Surrogate-model predictions

{"compound": "Fddd TiSi2(111) on Pm-3m ZrIr3(110)", "method": "ML-estimated r2SCAN+rVV10", "work of separation W_sep [J/m²]": 5.17}
{"compound": "Fm-3m Au(100) on Pbcn W2C(010)", "method": "ML-estimated r2SCAN+rVV10", "work of separation W_sep [J/m²]": 3.36}
{"compound": "NaMgF₃(010) deposited on NaCl(110)", "method": "ML-estimated r2SCAN+rVV10", "work of separation W_sep [J/m²]": 0.55}
{"compound": "Ti₂AlC(0001) deposited on SrSn(001)", "method": "ML-estimated r2SCAN+rVV10", "work of separation W_sep [J/m²]": 2}
{"compound": "Os(0001) deposited on Ti-terminated PbTiO₃(100)", "method": "ML-estimated r2SCAN+rVV10", "remark": "this method failed a lab check: a work of adhesion's change between two substrates", "work of separation W_sep [J/m²]": 2.03}
{"compound": "Pnma Ni3B(010) on P63/mmc Ti2AlN(0001)", "method": "ML-estimated r2SCAN+rVV10", "work of separation W_sep [J/m²]": 5.68}
{"compound": "Sr(111) deposited on VB(101)", "method": "ML-estimated r2SCAN+rVV10", "remark": "this method has passed no lab check, and failed one on pairs that react", "work of separation W_sep [J/m²]": 2.13}
{"compound": "NbAs(001) deposited on Sr₄As₂O(001)", "method": "ML-estimated r2SCAN+rVV10", "remark": "this method failed a lab check: work of separation", "work of separation W_sep [J/m²]": 1.57}
{"compound": "Fd-3m LuRh2(100) on F-43m ZnSe(100)", "method": "ML-estimated r2SCAN+rVV10", "remark": "this method failed a lab check: work of separation", "work of separation W_sep [J/m²]": 1.97}
{"compound": "P63/mmc Cd(0001) on P63/mmc NiAs(10-11)", "method": "ML-estimated r2SCAN+rVV10", "work of separation W_sep [J/m²]": 1.67}
{"compound": "LaMg(111) deposited on Pd₂Si(0001)", "method": "ML-estimated r2SCAN+rVV10", "work of separation W_sep [J/m²]": 3.01}
{"compound": "Fm-3m Co2MnGa(100) on P-3m1 MgBe2N2(10-11)", "method": "ML-estimated r2SCAN+rVV10", "remark": "this method failed a lab check: work of separation", "work of separation W_sep [J/m²]": 1.8}
{"compound": "Rh(111) deposited on NbO(100)", "method": "ML-estimated r2SCAN+rVV10", "work of separation W_sep [J/m²]": 5.13}
{"compound": "Ir(110) deposited on RbSmO₂(101̄4)", "method": "ML-estimated r2SCAN+rVV10", "remark": "this method failed a lab check: work of separation", "work of separation W_sep [J/m²]": 1.63}
{"compound": "Cu(110) deposited on NiB(010)", "method": "ML-estimated r2SCAN+rVV10", "work of separation W_sep [J/m²]": 2.92}
{"compound": "NbIr(100) deposited on Ag₂SeO₄(001)", "method": "ML-estimated r2SCAN+rVV10", "remark": "this method failed a lab check: work of separation", "work of separation W_sep [J/m²]": 4.25}
{"compound": "NiMnSb(110) deposited on Cu₂ZnSiTe₄(110)", "method": "ML-estimated r2SCAN+rVV10", "remark": "this method failed a lab check: work of separation", "work of separation W_sep [J/m²]": 1.28}
{"compound": "P42/mnm RuO2(100) on I4/mcm TiSb2(110)", "method": "ML-estimated r2SCAN+rVV10", "work of separation W_sep [J/m²]": 3.28}
{"compound": "P4/nmm NdSF(001) on Fm-3m BaS(100)", "method": "ML-estimated r2SCAN+rVV10", "work of separation W_sep [J/m²]": 0.43}
{"compound": "V(110) deposited on Sm₂O₂S(0001)", "method": "ML-estimated r2SCAN+rVV10", "remark": "this method failed a lab check: work of separation", "work of separation W_sep [J/m²]": 2.6}
{"compound": "VTc(110) deposited on SrHfO₃(001)", "method": "ML-estimated r2SCAN+rVV10", "remark": "this method failed a lab check: work of separation", "work of separation W_sep [J/m²]": 2.17}
{"compound": "R3m NiS(11-20) on I4/mmm Ca4P2O(001)", "method": "ML-estimated r2SCAN+rVV10", "remark": "this method failed a lab check: work of separation", "work of separation W_sep [J/m²]": 1.21}
{"compound": "MnPt(101) deposited on CaHI(001)", "method": "ML-estimated r2SCAN+rVV10", "remark": "this method failed a lab check: work of separation", "work of separation W_sep [J/m²]": 0.35}
{"compound": "Ti₄O₅(101) deposited on Cu₃TaTe₄(110)", "method": "ML-estimated r2SCAN+rVV10", "remark": "this method failed a lab check: work of separation", "work of separation W_sep [J/m²]": 1.61}
{"compound": "Pt(111) deposited on Bi₃Se₄(0001)", "method": "ML-estimated r2SCAN+rVV10", "work of separation W_sep [J/m²]": 1.96}
{"compound": "Os(0001) deposited on LaTe(100)", "method": "ML-estimated r2SCAN+rVV10", "work of separation W_sep [J/m²]": 2.27}
{"compound": "NbRu(101) deposited on LaMg₃(111)", "method": "ML-estimated r2SCAN+rVV10", "work of separation W_sep [J/m²]": 2.91}
{"compound": "Fd-3m LaPt2(111) on R-3m Ca2Pt3O8(0001)", "method": "ML-estimated r2SCAN+rVV10", "remark": "this method failed a lab check: work of separation", "work of separation W_sep [J/m²]": 2.52}
{"compound": "hexagonal NbN(101̄2) deposited on hexagonal C(0001)", "method": "ML-estimated r2SCAN+rVV10", "work of separation W_sep [J/m²]": 1.28}
{"compound": "CaAg(010) deposited on Nb(110)", "method": "ML-estimated r2SCAN+rVV10", "work of separation W_sep [J/m²]": 1.87}
{"compound": "Pbcn V2C(110) on P-6m2 LiPd(10-11)", "method": "ML-estimated r2SCAN+rVV10", "work of separation W_sep [J/m²]": 3.18}
{"compound": "W₂C(101) deposited on NbAs(101)", "method": "ML-estimated r2SCAN+rVV10", "work of separation W_sep [J/m²]": 3.99}